Estimated by a model fitted to DFT

Crystal; Space group; System; Functional; Remark; Result
Hf0.5Zr0.5O2 in hafnia's polar orthorhombic form, with Hf and Zr in alternate (001) planes; -; N atom at an interstitial site beside a Si_Zr substitution; ML-predicted HSE06; shallow levels aren't counted; transition level for +3/+2 relative to the VBM 1.75 eV
low quartz (SiO2); -; Nb on Si's site next to interstitial Cu; ML-predicted HSE06; shallow levels aren't counted; energy of the 0/-1 transition below the conduction band bottom 1.3 eV
monoclinic ZrO2; P21/c; Be on Zr's site next to interstitial K; ML-estimated HSE06; shallow levels aren't counted; thermodynamic charge transition level (+1/-1) from the valence band 1.23 eV
θ-Al2O3; -; one Sc atom in place of a host Al atom paired with one Na atom in an interstitial position at nearest-neighbour distance; ML-estimated HSE06; -; pair binding energy (Sc_Al(0) + Na_i(-1) → Sc_Al–Na_i(-1)) 0.81 eV